Surrogate-model predictions

Formula	Symmetry	Case	Functional	Migration barrier [eV]
InGaAs2	P-4m2	I migration by the vacancy mechanism, ordered zinc-blende, on As's site, paired with a vacancy of As, charge -1	estimated r2SCAN meta-GGA	2.85
indium monophosphide	F-43m	diffusion of interstitial cadmium, zinc-blende, q = +2	estimated r2SCAN meta-GGA	0.76
lithium metatantalate	R3c	diffusion of interstitial calcium, rhombohedral, q = +2	estimated HSE06 hybrid DFT	2.04
TiSi2	Fddd	B migration by the vacancy mechanism, C54, on Ti's site, paired with a vacancy of Ti	surrogate r2SCAN meta-GGA	3.19
aluminum(III) oxide	C2/m	vacancy-mediated lithium diffusion on the aluminum sublattice, θ-phase, q = -5	estimated r2SCAN meta-GGA	2.21
SiC	P63mc	I migration by the vacancy mechanism, 4H, on C's site, paired with a vacancy of C, charge +3	ML-r2SCAN meta-GGA	5.71
zinc telluride	F-43m	vacancy-mediated silicon diffusion on the zinc sublattice, zinc-blende, q = -2	ML-estimated HSE06 hybrid DFT	1.63
gallium monoarsenide	F-43m	diffusion of interstitial sulfur, zinc-blende, q = +1	ML-HSE06 hybrid DFT	1.13